ScB12 on Ga2AsSb(001); ML-r2SCAN with HSE06 band edges (remark: this method failed a lab check); electron barrier 0.03 eV
monoclinic sodium bismuth sulfide [P2/c, no. 13]; ML-r2SCAN (remark: without LO-TO splitting); top optical phonon 250 cm⁻¹
MgBeTe2 [I-42d], (102) surface, from the bulk band edges; ML-r2SCAN; ionization potential 5.74 eV
Ag(001) on top of C-terminated W2C(110); ML-r2SCAN+rVV10 (remark: this method failed a lab check); work of separation 1.99 J/m²
Pnma Ni2Si(101) on C2/m AlNbO4(001); ML-r2SCAN+rVV10 with HSE06 band edges (remark: this method failed a lab check); electron barrier 0.82 eV
IrSi(101) on Bi2Sn2O7(110); ML-r2SCAN+rVV10 with HSE06 band edges (remark: this method failed a lab check); electron barrier 0.84 eV
AlP/GaAs0.4375Sb0.5625 on In0.125Al0.875As(001); ML-HSE06+SOC (remark: this method failed a lab check); electron barrier from the first layer into the second 0.51 eV
orthorhombic inverse perovskite Ca3SiO [Pnma, no. 62]; ML-r2SCAN; mean lattice thermal conductivity with one isotope of each element at 300 K by the Boltzmann equation in r2SCAN 3.7 W/(m K)